Machine-learning estimates, not calculations

With ML-predicted r2SCAN+rVV10, we obtain for BaZnOS(110) [Cmcm] grown on Mg₂GeO₄(111) [Fd3̄m] an ideal work of separation (W_sep) of 1.89 J m⁻².
Calculations on WC(101̄0) [P6̄m2] grown on VB(001) [Cmcm] with ML-predicted r2SCAN+rVV10 yield an ideal work of separation (W_sep) of 5.22 J m⁻².
With ML-predicted r2SCAN+rVV10, we obtain for CaTi₂O₄(010) [Cmcm] grown on K₂S(111) [Fm3̄m] (remark: this method failed a lab check: work of separation) an ideal work of separation (W_sep) of 0.47 J m⁻².
With ML-predicted r2SCAN+rVV10, we obtain for LiF(100) [Fm3̄m] grown on Bi₂O₂Se(103) [I4/mmm] an ideal work of separation (W_sep) of 0.36 J m⁻².
With ML-predicted r2SCAN+rVV10, we obtain for V(111) [Im3̄m] grown on SmRh(111) [Pm3̄m] an ideal work of separation (W_sep) of 4.24 J m⁻².
With ML-predicted r2SCAN+rVV10, we obtain for HfC(100) [Fm3̄m] grown on Cu₃Ge(001) [Pmmn] an ideal work of separation (W_sep) of 2.2 J m⁻².
Calculations on P4/mcc TaTe4(100) on P21/m HfTe3(001) with ML-predicted r2SCAN+rVV10 yield an ideal work of separation (W_sep) of 0.3 J m⁻².
With ML-predicted r2SCAN+rVV10, we obtain for ScGe(010) [Cmcm] grown on RuAl(100) [Pm3̄m] an ideal work of separation (W_sep) of 4.19 J m⁻².
Calculations on Fm-3m Rh2P(111) on Im-3m Na(111) with ML-predicted r2SCAN+rVV10 yield an ideal work of separation (W_sep) of 1.47 J m⁻².
Calculations on La₁₀Si₈O₃(101̄0) [P6/mmm] grown on InTe(100) [Fm3̄m] with ML-predicted r2SCAN+rVV10 yield an ideal work of separation (W_sep) of 1.3 J m⁻².
With ML-predicted r2SCAN+rVV10, we obtain for Pt₂Si(112) [I4/mmm] grown on Ta₂O₅(110) [C2/c] (remark: this method failed a lab check: work of separation) an ideal work of separation (W_sep) of 0.99 J m⁻².
Calculations on MnAl(001) [P4/mmm] grown on Sr₂Sn(001) [Pnma] with ML-predicted r2SCAN+rVV10 (remark: this method failed a lab check: work of separation) yield an ideal work of separation (W_sep) of 1.39 J m⁻².
Calculations on BaMoO₃(100) [Pm3̄m] grown on SrTl(111) [Pm3̄m] with ML-predicted r2SCAN+rVV10 yield an ideal work of separation (W_sep) of 2.02 J m⁻².
With ML-predicted r2SCAN+rVV10, we obtain for FeNi₃(110) [Pm3̄m] grown on Sr₄As₂O(101) [I4/mmm] (remark: this method failed a lab check: work of separation) an ideal work of separation (W_sep) of 1.52 J m⁻².
Calculations on I4/mmm MoSi2(001) on Pnma TiB(001) with ML-predicted r2SCAN+rVV10 yield an ideal work of separation (W_sep) of 4.69 J m⁻².
With ML-predicted r2SCAN+rVV10, we obtain for MgB₉N(101̄1) [R3̄m] grown on SrWO₄(101) [I4₁/a] an ideal work of separation (W_sep) of 1.24 J m⁻².
With ML-predicted r2SCAN+rVV10, we obtain for Mn₂Au(110) [I4/mmm] grown on TiO₂(100) [P4₂/mnm] (remark: this method failed a lab check: work of separation) an ideal work of separation (W_sep) of 1.39 J m⁻².
With ML-predicted r2SCAN+rVV10, we obtain for Ir(100) [Fm3̄m] grown on YPt₂(111) [Fd3̄m] an ideal work of separation (W_sep) of 4.99 J m⁻².
With ML-predicted r2SCAN+rVV10, we obtain for LiGa(110) [Fd3̄m] grown on MgSe₂(100) [Pa3̄] (remark: this method failed a lab check: work of separation) an ideal work of separation (W_sep) of 1.62 J m⁻².
Calculations on ZrTe₅(010) [Cmcm] grown on ZrTe₂(0001) [P3̄m1] with ML-predicted r2SCAN+rVV10 yield an ideal work of separation (W_sep) of 0.22 J m⁻².
With ML-predicted r2SCAN+rVV10, we obtain for HoMg(110) [Pm3̄m] grown on Si(100) [Fd3̄m] (remark: this method failed a lab check: work of separation) an ideal work of separation (W_sep) of 2.68 J m⁻².
With ML-predicted r2SCAN+rVV10, we obtain for the Ta-terminated Ta₂N(0001)–Al(001) interface (remark: this method has passed no lab check, and failed one on pairs that react) a separation work of 4.29 J m⁻².
With ML-predicted r2SCAN+rVV10, we obtain for Pd₂B(110) [Pnnm] grown on Ti₂GaN(0001) [P6₃/mmc] an ideal work of separation (W_sep) of 4.13 J m⁻².
With ML-predicted r2SCAN+rVV10, we obtain for NaCl(100) [Fm3̄m] grown on ScPdSb(100) [F4̄3m] an ideal work of separation (W_sep) of 0.41 J m⁻².